Rough figures, taken from calculations and perturbed at random.

For reference, the approximate HSE06 binding energy (positive if they attract) (Si_As(-1) + v_As(+3) → Si_As–v_As(+2)) for Si on As's site next to a vacancy of As in zinc-blende GaAs (F-43m) (remark: v_As can rearrange into a lower defect) is 0.96 eV.
The table lists the approximate HSE06 binding energy (positive if they attract) (La_Sr(+1) + Sc_Ti(-1) → La_Sr–Sc_Ti(0)) for lanthanum replacing strontium adjacent to scandium replacing titanium in tetragonal strontium titanate (remark: sensitive to the host's soft mode; the perfect host can distort, which the reference lacks) as 0.1 eV.
For magnesium replacing silicon adjacent to a lithium interstitial in alpha-quartz silica (P3221) (remark: the host may rearrange around Mg_Si–Li_i(+2); the host may rearrange around Mg_Si(+1); a lower state of Mg_Si(+1) may be missing), the binding energy (positive if they attract) (Fermi level at the valence band's top) at the approximate HSE06 level of theory is 0.3 eV.
We report the approximate r2SCAN binding energy (positive if they attract) (v_In(0) + v_P(+1) → v_In–v_P(+1)) for a vacancy of In next to a vacancy of P in zinc-blende InP (F-43m) (remark: v_In(0) can rearrange into a lower defect; the host may rearrange around v_In(0); v_In can rearrange into a lower defect) as 1.82 eV.
As for C on B's site next to S on N's site in BN (F-43m) (remark: C_B–S_N(0) can rearrange into a lower defect; C_B–S_N can rearrange into a lower defect), the binding energy (positive if they attract) (C_B(-1) + S_N(+1) → C_B–S_N(0)) with approximate PBE0 comes out at 1.69 eV.
Estimated binding energy (positive if they attract) (C_O(+4) + H_i(+1) → C_O–H_i(+5)) for carbon replacing oxygen adjacent to a hydrogen interstitial in monoclinic hafnium oxide (P21/c) (remark: C_O–H_i(+5) may not be converged) (approximate r2SCAN): -0.6 eV.
With exchange and correlation described by approximate r2SCAN, the binding energy (positive if they attract) (B_N(0) + O_N(+1) → B_N–O_N(+1)) for a boron-on-nitrogen antisite adjacent to oxygen replacing nitrogen in h-boron nitride (P63/mmc) is 0.53 eV.
In this work, the binding energy (positive if they attract) (As_N(0) + Ca_Ga(-1) → As_N–Ca_Ga(-1)) for arsenic replacing nitrogen adjacent to calcium replacing gallium in GaN (gallium nitride) (remark: As_N–Ca_Ga can rearrange into a lower defect) at the approximate r2SCAN level is -0.22 eV.
The predicted binding energy (positive if they attract) (Ti_Al(+1) + Zn_Al(0) → Ti_Al–Zn_Al(+1)) for titanium replacing aluminum adjacent to zinc replacing aluminum in corundum (alumina), using approximate PBE0, is about -0.05 eV.
For scandium replacing hafnium adjacent to strontium replacing hafnium in o-hafnium oxide (Pca21), the approximate PBE0 binding energy (positive if they attract) (Sc_Hf(0) + Sr_Hf(0) → Sc_Hf–Sr_Hf(0)) is about 0.36 eV.
Modelling a lanthanum vacancy adjacent to an oxygen vacancy in rhombohedral lanthanum aluminate with approximate PBE0, one finds that the binding energy (positive if they attract) (v_La(-2) + v_O(+2) → v_La–v_O(0)) is about 1.2 eV.
We consider beryllium replacing aluminum adjacent to germanium replacing aluminum in AlN (aluminum nitride), for which the approximate PBE0 binding energy (positive if they attract) (Be_Al(0) + Ge_Al(+1) → Be_Al–Ge_Al(+1)) is about -0.04 eV.
Property: binding energy (positive if they attract) (Fe_Ga(0) + Sc_Ga(0) → Fe_Ga–Sc_Ga(0)); system: iron replacing gallium adjacent to scandium replacing gallium in GaN (gallium nitride); approximate HSE06 value: about 0.10 eV.
Property: binding energy (positive if they attract) (Fermi level at the valence band's top); system: B on Si's site next to Ga on Si's site in diamond cubic Si (Fd-3m); approximate HSE06 value: -0.1 eV.
Density functional theory with approximate HSE06 puts the binding energy (positive if they attract) (Fermi level at mid-gap) for carbon replacing aluminum adjacent to fluorine replacing oxygen in corundum (alumina) (remark: C_Al–F_O can rearrange into a lower defect) at 0.85 eV.
For molybdenum replacing tungsten adjacent to oxygen replacing selenium in 2H-tungsten diselenide (P63/mmc), we find the approximate HSE06 binding energy (positive if they attract) (Fermi level at the valence band's top) to be about 0.11 eV.
Q: What is the approximate r2SCAN binding energy (positive if they attract) (C_O(+4) + Nb_Zr(+1) → C_O–Nb_Zr(+5)) for C on O's site next to Nb on Zr's site in monoclinic ZrO2 (P21/c) (remark: the host may rearrange around C_O–Nb_Zr(+5); C_O–Nb_Zr(+5) may not be converged; the host may rearrange around C_O(+4))? A: 0.05 eV.
The binding energy (positive if they attract) (Fermi level at mid-gap) that approximate HSE06 assigns to a substitutional tellurium atom adjacent to a substitutional tellurium atom in Si (silicon) is 0.69 eV.
